Rough figures, taken from calculations and perturbed at random

Task: estimate the approximate r2SCAN result for Al migration by the interstitial mechanism in ZnTe (space group F-43m) (zinc-blende, charge +3) (remark: In r2SCAN a form with the displaced host atom further from the guest, or the host further rearranged, lies up to 0.5 eV below the lowest compact form).
Answer: 3D migration barrier 0.77 eV

Task: estimate the approximate r2SCAN result for migration of the N_O–V_O pair in bixbyite Y2O3 (+1 charge state).
Answer: 3D migration barrier 1.61 eV

Q: What does approximate r2SCAN give for migration of the Hf interstitial in θ-Al2O3 (+4 charge state) (remark: The lowest form distorts the whole of the smaller supercell, so paths through it had only the larger one's lighter search; In r2SCAN a form with the displaced host atom further from the guest, or the host further rearranged, lies up to 0.3 eV below the lowest compact form)?
A: The migration energy barrier along the [0 1 0] direction is 1.8 eV.

Q: What does approximate r2SCAN give for migration of the C_O–V_O pair in wurtzite BeO (neutral)?
A: The barrier to migration along the (0 0 1) plane is 2.23 eV.

Q: What does approximate r2SCAN give for Ru migration by the interstitial mechanism in La2O3 (space group P-3m1) (hexagonal, charge +1, unpaired electrons: 1)?
A: The barrier to migration along the (0 0 1) plane is 2.09 eV.